# A fitted model's guesses for real and hypothetical materials (not first-principles results)

[ML-r2SCAN] Eu2ZnInN [I41/amd]: optical absorption per unit volume of a small spherical particle in water between 700 and 1350 nm = 8.9 μm²/μm³
[ML-r2SCAN] Ca2CuAu3Sb4 [P-4m2, No. 115]: C11 = 85 GPa